Predictions of a model fitted to DFT.

melt-quenched amorphous lanthanum titanium zirconium silicon oxide (La₀.₇Ti₀.₂₁Zr₀.₀₅Si₀.₀₄O₁.₆₅) by ML-r2SCAN (remark: a learned potential made the glass) => εs 24.3
Cs6Ti3Mn2F21 (space group P1) by ML-r2SCAN+U => electron band mass 48 m_e
Zr₃Sc₂Co₁₀Bi₅ (space group Pm) by ML-r2SCAN+rVV10 => predicted E_gap 0.00 eV
AgIBr₂ (space group C2/m) by ML-r2SCAN+rVV10 => hole mass 0.93 m_e
Sc3BeNiPO2F6 (space group P4/nmm) by ML-G0W0 with spin-orbit coupling => predicted E_gap 2.13 eV
Fe₆GeB₂ (space group Immm) by ML-r2SCAN => electron-phonon resistivity at 300 K 50 μΩ-cm
Li3CN2 (space group P21/c), Te on N's site by ML-r2SCAN with HSE06 band edges (remark: further charges may be stable) => trap level Et − Ev (+/0) 2.29 eV
Cs₂Sn₂S₃ (space group I2₁3) by ML-r2SCAN+rVV10 => shear modulus 5.5 GPa